Estimates, from a fitted model

# ML-estimated highest Raman-active frequency [cm⁻¹]; ML-estimated Young's modulus [GPa]
Li5ZnTeClO5 = 779, 63
BaCaTe2 = 163, 52
Cu<sub>0.97</sub>Zn<sub>0.03</sub>SO<sub>4</sub> = 1231, 86
CaO<sub>2</sub> = 897, 138
NaPtC<sub>2</sub> [P4/mmm] = 2075, 75
Sr<sub>2</sub>ZnSO<sub>6</sub> = 1057, 112
AuS = 347, 36.1
Mg<sub>2</sub>As<sub>0.38</sub>P<sub>1.62</sub>O<sub>7</sub> [C2/m] = 1227, 161
Sr<sub>4</sub>HfSn<sub>3</sub>H<sub>18</sub>O<sub>21</sub> = 2921, 69
Ba<sub>3</sub>OsS<sub>2</sub>O<sub>11</sub> = 1233, 68
Mo<sub>2</sub>PbO<sub>8</sub> = 954, 67
CaSmO<sub>3</sub> = 627, 144
CaNiO<sub>3</sub> = 666, 170
BaPr<sub>2</sub>CuO<sub>5</sub> [Immm] = 643, 147
CeTe1.665Se0.185 = 168, 71
Ca2MnC2O8 = 1454, 94
HoTe<sub>12</sub> = 169, 39.5
Cs2SrV2O7 = 936, 43.4
BiSi = 424, 46.9
PdIn<sub>3</sub> = 174, 76